These calculated values have been blurred a little, so none is exact

Q: What does approximate HSE give for a nearest-neighbor V_As–O_As pair in zinc-blende aluminum arsenide (remark: the host may rearrange around O_As–v_As(0); the host may rearrange around O_As–v_As(-1); O_As–v_As can rearrange into a lower defect)?
A: The (0/-1) defect level below the bottom of the conduction band is 0.04 eV.

Q: What does approximate HSE give for a nearest-neighbor S_O–S_O pair in baddeleyite-type hafnium oxide (remark: a level of S_O–S_O may be missing)?
A: The (+4/+2) defect level below the bottom of the conduction band is 3.7 eV.

Q: What does approximate HSE give for a nearest-neighbor S_O–N_O pair in alpha-quartz silica (remark: the host may rearrange around N_O–S_O(+2))?
A: The (+2/+1) defect level below the bottom of the conduction band is 6.07 eV.

Task: estimate the approximate HSE result for N on O's site next to Sc on Hf's site in HfZrO4 (Pc) (an ordered alloy).
Answer: (+2/+1) defect level below the bottom of the conduction band 3.96 eV

Q: What does approximate HSE give for C on N's site next to interstitial O in beta-Si3N4 (P63/m)?
A: The (+2/+1) defect level below the bottom of the conduction band is 5.14 eV.

Task: estimate the approximate HSE result for a nearest-neighbor In_Ga–Ca_Ga pair in alpha-gallium nitride.
Answer: donor ionization energy (+1/0) 3.18 eV

Q: What does approximate HSE give for the point defect Siᵢ in c-silicon?
A: The (+2/0) defect level below the bottom of the conduction band is 0.62 eV.

Q: What does approximate HSE give for the point defect Li_Mg in rock-salt magnesium oxide?
A: The (0/-1) defect level below the bottom of the conduction band is 6.21 eV.

Task: estimate the approximate HSE result for a nearest-neighbor V_Al–Mg_Al pair in α-alumina (R3̄c) (remark: Mg_Al–v_Al(0) can rearrange into a lower defect; Mg_Al–v_Al can rearrange into a lower defect).
Answer: (0/-1) defect level below the bottom of the conduction band 6.65 eV

Q: What does approximate HSE give for the point defect Hᵢ in quartz-type germanium dioxide (remark: the host may rearrange around H_i(-1))?
A: The (+1/-1) defect level below the bottom of the conduction band is 0.97 eV.

Q: What does approximate HSE give for a nearest-neighbor N_O–Al_Y pair in cubic yttrium oxide?
A: The (0/-1) defect level below the bottom of the conduction band is 2.45 eV.

Q: What does approximate HSE give for Zr vacancy in monoclinic ZrO2 (P21/c) (remark: the host may rearrange around v_Zr(-1); v_Zr can rearrange into a lower defect)?
A: The (-1/-4) defect level below the bottom of the conduction band is 3.23 eV.

Task: estimate the approximate HSE result for C on N's site next to O on N's site in wurtzite AlN (P63mc).
Answer: (+2/+1) defect level below the bottom of the conduction band 5.56 eV

Task: estimate the approximate HSE result for P on S's site next to Ti on Mo's site in 2H-MoS2 (P63/mmc).
Answer: (-1/-2) defect level below the bottom of the conduction band 0.59 eV

Task: estimate the approximate HSE result for a nearest-neighbor O_As–O_As pair in ZB gallium arsenide (remark: the host may rearrange around O_As–O_As(0)).
Answer: (+2/0) defect level below the bottom of the conduction band 1.12 eV